Crystal	Space group	Method	Electron band mass [m0]
CaO3Pt	C2/m	ML-r2SCAN	1.7